These calculated values have been blurred a little, so none is exact.

If you need the minimum energy found with respect to the nearest pair for charge +2 and defect–defect distance 3.45 Å for a F_O-As_Ge pair in tetragonal GeO₂, approximate r2SCAN gives -0.2 eV.
In approximate PBE0, the transition level ε(0/+) measured from the VBM associated with F on O's site next to Y on Hf's site in HfSiO4 (I41/amd) is 0.47 eV.
In the case of the Ru impurity in Mo at T = 650 K, the ΔG_seg at grain boundaries from approximate r2SCAN is -0.72 eV.
When the Al₀.₅Ga₀.₅As-on-GaAs(001) heterointerface is treated with approximate r2SCAN, the conduction band offset of Al₀.₅Ga₀.₅As with respect to GaAs is about 0.19 eV.
Modelling an Y_Al-La_Al pair in alpha-Al₂O₃ (#167) with approximate PBE0, one finds that the transition level ε(+/2+) measured from the VBM is about 0.8 eV.
When the AlAs₀.₀₆₂₅P₀.₄₃₇₅Sb₀.₅/InP interface, (001) orientation, at the in-plane lattice constant of InP is treated with approximate HSE06 + SOC, the valence band offset of the first layer with respect to the second layer is about 0.2 eV.
Estimated hole barrier height for monolayer MoSSe (S side down) on RhTe2 (remark: this method failed a lab check: a barrier's change between two contacts, against spectra) (approximate r2SCAN+rVV10 with HSE06 band edges): about 1.44 eV.
